Estimates from a network trained on simulations for possibly hypothetical materials (not first-principles results)

Within ML-r2SCAN+rVV10, amorphous Al55Si23Hf13La9 oxide (remark: a learned potential made the glass) is found to have an average distance between bonded atoms of 1.920 Å. Within ML-r2SCAN+rVV10, monoclinic Ba₂LaInTe₄ (space group P2/m) is found to have a rate of change of the band gap with pressure of -138 meV/GPa. Within ML-DFT-r2SCAN, orthorhombic Np₂IrS (space group Cmcm) is found to have an ε2 at 1.25 eV excluding the intraband (Drude) term of 21.7. Within ML-r2SCAN shifted to the HSE06 gap, trigonal CaBi₄Te₇ (space group P-3m1) is found to have a predicted offset of the absorption onset above the band gap of 0.198 eV. F(O) in monoclinic BaGa₂Ge₂O₈ (space group P2₁/c) (Δμ at the growth limit of lowest defect ΔHf) was studied in ML-r2SCAN with HSE06 band edges (remark: further charges may be stable), where its E_form at the VBM (q = 0) equals 1.97 eV. Within ML-DFT-r2SCAN, triclinic Mg₂Pd₆Sn (space group P-1) is found to have a 12 component of the elastic stiffness tensor in Voigt notation of 116 GPa. K2TlCdHg2I9 (space group P312) was studied in ML-r2SCAN+U+rVV10 and PBEsol+U, where its ε_ion equals 6.2. tetragonal Zr₆In₂N (space group I4/mmm) was studied in ML-DFT-r2SCAN, where its magnetic moment equals 0.001 μ_B/atom.